Estimates, from a fitted model

Table. ML-estimated average volume per atom [Å³].
zinc tantalum vanadium nitride Zn₂Ta₀.₀₃V₀.₉₇N₃ is 11.6
Zr₂Zn₃Bi₃Se₆Cl₁₁ is 27
copper silver bismuth selenide Cu₂AgBiSe₄ is 24
AlGe0.08Se0.92 is 23
Ba17Ca12O29 is 18.0
P-1 F3Ga3H14O15Sb2 is 9.1
CdAg₁₀C₃SF₂O₂ is 15.7
K2TeH10Br2O14 is 12.2